Surrogate-model predictions

| Crystal | Theory | Remark | Ideal work of separation [J/m²] |
|---|---|---|---|
| In(101) (I4/mmm)/TaAs₂(101̄) (C2/m) stack | ML-predicted r2SCAN+rVV10 | - | 1.15 |
| Ta₂N(112̄1̄) (P3̄1m)/Be(101̄0) (P6₃/mmc) stack | ML-predicted r2SCAN+rVV10 | - | 3.72 |
| Tc(101̄0) (P6₃/mmc)/BaS(100) (Fm3̄m) stack | ML-predicted r2SCAN+rVV10 | this method failed a lab check: work of separation | 1.62 |
| K(110) (Im3̄m)/Lu₂WO₆(101) (P2/c) stack | ML-predicted r2SCAN+rVV10 | this method failed a lab check: work of separation | 0.94 |